Machine-learned estimates follow: all values approximate what the named method would give, and none is a calculation or measurement. Some random noise has been added.

Modelling Al_i-Bi_O in rutile SnO2 with ML-DFT-HSE06, one finds that the E_bind (isolated defects minus complex) for neutral pair from neutral constituents is 0.0 eV.
Property: binding energy E_b (neutral pair from neutral constituents, energy released on pairing); system: As on N's site next to Te on N's site in beta-Si3N4 (P63/m); ML-DFT-HSE06 value: about 0.69 eV.
For a system consisting of interstitial B next to interstitial Fe in h-BN (P63/mmc), the ML-DFT-HSE06 binding energy Eb (neutral defects, positive = bound) is 3.4 eV.
For the calcium-vacancy pair (CaSi–VSi) in alpha-quartz SiO$_2$ (#154), ML-DFT-HSE06 gives the binding energy E$_b$ (energy cost of separating the pair) for neutral pair from neutral constituents as 3.1 eV.
This section concerns silver on the aluminum site paired with the sulfur interstitial in zinc blende aluminum arsenide, whose complex binding energy (neutral pair from neutral constituents, energy released on pairing) in ML-DFT-HSE06 is 0.96 eV.
ML-DFT-HSE06 puts the E_b (neutral defects, positive means attraction) for the Au-Pd pair (Au(i)–Pd(Ti)) in anatase titanium dioxide at 1.13 eV.
At the ML-DFT-HSE06 level, the E_b for neutral defects (energy released on pairing) for a vacancy of Sc next to Nb on Sc's site in cubic Sc2O3 (Ia-3) is 5.9 eV.
Within the ML-DFT-HSE06 approximation, the association energy (neutral pair from neutral constituents, isolated defects minus complex) for the ($\mathrm{Ca_{Ga}}$–$\mathrm{Li_{i}}$) defect complex in CuAu-I ordered InGaAs$_2$ (alloy in an ordered configuration) takes the value about 1.1 eV.
What does ML-DFT-HSE06 give for the E_bind (positive means attraction) for neutral pair from neutral constituents of a Ba–vacancy defect pair (Ba_Si–V_Zr) in zirconium silicate (ZrSiO₄) (#141)? about 4.8 eV.
Checked the ML-DFT-HSE06 binding energy (energy released on pairing) for neutral pair from neutral constituents for a pair made of H at an interstitial site and an Ag dopant on a Zr site (H<sub>i</sub>–Ag<sub>Zr</sub>) in monoclinic HZO (Pc, chemically ordered alloy) and got about 4.5 eV.
